Approximate values from a learned model for known or invented materials

We ran ML-r2SCAN + spin-orbit coupling on K2TiOSe2 [#12] and found that its valence spin splitting is 0.0 meV.
We ran ML-r2SCAN+rVV10 with HSE06 band edges on I4/mcm CuAl2(110) on P42/m PdS(101) (remark: this method failed a lab check) and found that its hole barrier is 1.0 eV.
When AuRh6Al5 [Cmmm] is calculated with ML-r²SCAN, the mean interband ε2 from 800 to 2500 nm is 27.
We ran ML-r²SCAN on PmAl3 [#194] and found that its permittivity at 633 nm (ε2) is 30.
When Ca2Sb2O7 [C2/m] is calculated with ML-HSE, the birefringence is 0.04.
We ran ML-r²SCAN on Y2NiAgZn [#11] and found that its reflectance (450 nm) is 52 %.
We ran ML-r2SCAN+rVV10 on the indium(110)/titanium monosilicide (110) interface and found that its contact potential is 0.0 eV.
When Sm6V9Sn3Pt2Rh14 [#194] is calculated with ML-r²SCAN, the vibrational free energy (600 K) is -170 meV/atom.
We ran ML-r²SCAN on Sc6ZnSi2S14 [#5] and found that its ionic permittivity is 10.
We ran ML-r2SCAN+rVV10 and r2SCAN on La3LiSnSe7 [#173] and found that its hole polaron mass is 1.1 m_e.
When AgIrPt2 [P4/mmm] is calculated with ML-r²SCAN, the resistivity times mean free path along worst axis is 13 ×10⁻¹⁶ Ω m².
We ran ML-r²SCAN on Ta3LaSi2 [#42] and found that its cohesive energy with spin-orbit coupling is 6.5 eV/atom.
We ran ML-r²SCAN on LaMg4S5 [#139] and found that its cohesive energy is 4.2 eV/atom.
When Cu5Cr2O2(PO4)4 [C2] is calculated with ML-r2SCAN+U shifted to the HSE06 gap, the Abbe number is 14.
We ran ML-r²SCAN on AlZn2Fe3Co3 [#156] and found that its size of the spin polarisation at Fermi level is 36 %.
We ran ML-r²SCAN on AgFeSnSi2 [I4/mmm] and found that its interband ε2 (2 eV) is 25.